{"compound": "CaAl(130)", "space_group": "Pmm2, orthorhombic", "method": "ML-RPBE", "adsorption energy of atomic hydrogen at the GGA-RPBE level [eV]": -0.57}
{"compound": "interface of PbHfxSn1−xO3 (x = 0.25) with SrxPb1−xSnO3 (x = 0.5), strained to BaTi0.25Ge0.75O3 (001)", "method": "an ML model of a dielectric-dependent hybrid + SOC", "remark": "this method failed a lab check", "valence band discontinuity ΔEv (positive if higher in PbHf0.25Sn0.75O3) [eV]": 0.09}
{"compound": "germanium monosulfide (GeS)", "space_group": "F-43m, cubic", "method": "ML-r²SCAN, quasi-harmonic to first order", "mean linear thermal expansion coefficient at 300 K from r2SCAN [ppm/K]": 12.2}
{"compound": "HfMnIn", "space_group": "Cmcm, orthorhombic", "method": "ML-DFT (PBEsol)", "bulk modulus K [GPa]": 131}
{"compound": "Co on 3C-SiC(110)", "method": "ML-r²SCAN with HSE06 band edges", "remark": "this method failed a lab check", "Ec − EF at the interface [eV]": 0.62}
{"compound": "CaCdMo2O8", "space_group": "P2/c", "method": "ML-hybrid DFT (HSE06)", "estimated band gap [eV]": 4.29}
{"compound": "melt-quenched amorphous ZrO2-CaO (34 mol% CaO, balance ZrO2)", "method": "ML-r²SCAN+rVV10", "remark": "a learned potential made the glass", "E [GPa]": 112}
{"compound": "Rh5S2(110)", "space_group": "C2/c, monoclinic", "method": "ML-DFT (r2SCAN)", "work function [eV]": 4.85}
{"compound": "SrPdF4", "space_group": "I4/mcm, tetragonal", "method": "ML-GW (G0W0@r²SCAN)", "estimated band gap [eV]": 4.95}
{"compound": "melt-quenched amorphous La2O3-HfO2-P2O5-Al2O3 (26.6 mol% La2O3, 17.2 mol% P2O5 and 12.5 mol% Al2O3, balance HfO2)", "method": "ML-r²SCAN with HSE06's shift", "remark": "a learned potential made the glass; this method failed a lab check", "estimated Tauc-plot optical bandgap [eV]": 6.02}
{"compound": "TlBaO3", "space_group": "I4/mcm, tetragonal", "method": "ML-r²SCAN, quasi-harmonic to first order", "mean linear thermal expansion coefficient at 300 K from r2SCAN [ppm/K]": 19.0}
{"compound": "Sr12Hf6Ge2Pt3O34", "space_group": "P21/c", "method": "ML-DFT (r2SCAN)", "bulk modulus K [GPa]": 170}
{"compound": "NbWS4", "space_group": "P-6m2, hexagonal", "method": "ML-vdW-DF-cx", "ΔEf [eV/atom]": -0.97}
{"compound": "Y2Cu2O5", "space_group": "C2/c, monoclinic", "method": "ML-DFT (r2SCAN)", "electron effective mass [m0]": 6.6}
{"compound": "NiPtTe2", "space_group": "R3m, rhombohedral", "method": "ML-r²SCAN+rVV10", "estimated band gap [eV]": 0.00}
{"compound": "Si3C3N2", "space_group": "P-6m2, hexagonal", "system": "neutral N vacancy (VN), N-rich", "method": "ML-DFT (r2SCAN)", "ΔEf [eV]": 4.96}